These calculated values have been blurred a little, so none is exact.

When diffusion of interstitial Hf in zinc-blende gallium(III) phosphide (F-43m, No. 216, 4+ charge state) is treated with approximate r2SCAN meta-GGA, the migration barrier (in all three dimensions) is about 2.4 eV.
The approximate HSE06 hybrid DFT binding energy (positive if they attract) (between neutral defects) for O replacing N next to P replacing N in wurtzite gallium(III) nitride is about 0.09 eV.
The approximate HSE06+SOC result for the electron barrier from the first layer into the second of the InAs1−xSbx (x = 0.1875)/AlxGa1−xSb (x = 0.8125) heterojunction on a (001) Al0.4375Ga0.5625Sb substrate is about 1.28 eV.
For the GaAs1−xPx (x = 0.1875)/In0.3125Al0.5625Ga0.125P heterojunction on a (001) GaAs0.8125P0.1875 substrate, the approximate HSE06+SOC electron barrier from the first layer into the second is 0.1 eV.
The predicted binding energy (positive if they attract) (Fermi level at mid-gap) for C replacing O next to W replacing Hf in monoclinic hafnium dioxide (remark: C_O–W_Hf can rearrange into a lower defect), using approximate HSE06 hybrid DFT, is 2.93 eV.
The predicted segregation energy per defect for a Σ9(114) W grain boundary with the atom at the expanded site removed, using approximate r²SCAN (Ansatz, on a learned potential's structure, grain ang: 18, mesh ang: 40, relaxed ang: 12), is about -3.64 eV.
System: Pd migration by the interstitial mechanism in BN (F-43m, zinc-blende, charge 0); functional: approximate r2SCAN meta-GGA; migration barrier (in all three dimensions): about 2.54 eV.
